Output of a DFT surrogate for materials that may not exist:

ML-r2SCAN predicts that a single tungsten impurity atom in Sc (space group Im-3m, #229) has a heat of solution with respect to the pure elemental solute of 1.15 eV. ML-r2SCAN predicts that a-Si<sub>0.36</sub>Mg<sub>0.36</sub>Al<sub>0.24</sub>Ta<sub>0.04</sub>O<sub>1.54</sub> (remark: a learned potential made the glass) has a ΔE<sub>form</sub> of -2.97 eV per atom. ML-r2SCAN predicts that Mg<sub>3</sub>CoGa<sub>3</sub>Ge<sub>2</sub> (space group P-62m, #189) has a ħω_p of 4.25 eV. ML-r2SCAN+rVV10 predicts that amorphous Sr52Hf35La13 oxide (remark: a learned potential made the glass) has a dens. of 6.26 g/cm3. ML-r2SCAN with HSE06 band edges gives Pt2Ga3 on Ga2AsP(001) (remark: this method failed a lab check) an n-type Schottky barrier of 1.20 eV. ML-r2SCAN gives TaGe2 on N-terminated diamond(111) an interfacial energy of 4.73 J/m^2. an ML model of a dielectric-dependent hybrid + spin-orbit coupling predicts that β-(Al<sub>x</sub>In<sub>1−x</sub>)<sub>2</sub>O<sub>3</sub> (x = 0.75)/β-(In<sub>x</sub>Ga<sub>1−x</sub>)<sub>2</sub>O<sub>3</sub> (x = 0.125) on a (001) β-Ga<sub>2</sub>O<sub>3</sub> substrate (remark: this method failed a lab check) has a conduction band offset E<sub>c</sub>(β-In<sub>0.25</sub>Ga<sub>1.75</sub>O<sub>3</sub>) − E<sub>c</sub>(β-Al<sub>1.5</sub>In<sub>0.5</sub>O<sub>3</sub>) of -0.95 eV. ML-r2SCAN+rVV10 gives cubic LaRu<sub>2</sub> (111) on a cubic Li (100) substrate (remark: this method failed a lab check) an interfacial work of separation of 1.66 J/m^2. ML-HSE06 predicts that C<sub>20</sub>H<sub>12</sub>F<sub>6</sub>O<sub>4</sub> (space group P-1, #2) has a predicted electronic band gap of 3.52 eV. ML-r2SCAN+rVV10 with HSE06 band edges gives a tetragonal ZnGeAs<sub>2</sub> (110)/orthorhombic CdP<sub>2</sub> (100) stack a valence band offset E<sub>v</sub>(ZnGeAs<sub>2</sub>) − E<sub>v</sub>(CdP<sub>2</sub>) of 0.62 eV. ML-r2SCAN predicts that a pair of Al_Mo and Mo_Al antisite defects in AlNbMoO<sub>7</sub> (space group P-3m1, #164) (charge: 0) has a defect formation energy E<sub>form</sub> of a closely spaced antisite pair of 2.82 eV. ML-r2SCAN gives Ti<sub>3</sub>Ru<sub>2</sub>O<sub>11</sub> (space group P2<sub>1</sub>2<sub>1</sub>2, #18) a ΔE<sub>f</sub> of -2.32 eV per atom. ML-r2SCAN+D3 predicts that a-Ge<sub>0.21</sub>As<sub>0.32</sub>Sb<sub>0.1</sub>Se<sub>0.11</sub>S<sub>0.26</sub> (remark: a learned potential made the glass) has a predicted band gap E<sub>g</sub> excluding band-tail states of 1.44 eV. ML-PBEsol predicts that the (10-12) face of Pt<sub>2</sub>Si<sub>3</sub> (space group P6<sub>3</sub>/mmc, #194) has a γ<sub>surf</sub> of 1.36 J/m^2. ML-r2SCAN+U and HSE06 predicts that Al6Co3TeMo2O24 (space group P-1) has an ion-clamped dielectric constant of 4.70. ML-r2SCAN gives TaOF3 (space group P212121) a low-frequency dielectric constant of 12.7. ML-r2SCAN+rVV10 predicts that the (11-2) face of Si<sub>2</sub>O<sub>3</sub> (space group C2, #5) has an ionization energy of 6.27 eV. ML-r2SCAN+rVV10 gives a-Al<sub>0.88</sub>Ta<sub>0.06</sub>Hf<sub>0.06</sub>O<sub>1.59</sub> (remark: a learned potential made the glass) a per-atom formation energy of -3.25 eV per atom. ML-r2SCAN predicts that Ca<sub>3</sub>MgCo<sub>14</sub> (space group R3m, #160) has a predicted electronic band gap of 0.00 eV. ML-r2SCAN with HSE06 band edges predicts that Ru2B3 on Si(110), with segregated Al (remark: this method failed a lab check) has an n-type Schottky barrier of 0.52 eV. ML-r2SCAN predicts that Pt<sub>2</sub>Si on top of Ga<sub>2</sub>AsSb (110) has an interfacial energy of 0.53 J/m^2. ML-r2SCAN+rVV10 gives In<sub>3</sub>TeCl<sub>7</sub> (space group Cm, #8) a predicted electronic band gap of 2.49 eV. ML-r2SCAN gives a pair of Sn_Ba and Ba_Sn antisite defects in Ba<sub>2</sub>Sn (space group Pnma, #62) (charge: 0) a defect formation energy E<sub>form</sub> of a closely spaced antisite pair of 3.55 eV. ML-HSE06 on a learned potential's paths predicts that iron diffusing interstitially in Sc<sub>2</sub>Mn<sub>3</sub>Fe<sub>4</sub>O<sub>15</sub> (space group C2/m, #12) (ion charge: 1, path: the easiest) has an E<sub>mig</sub> of 1.34 eV.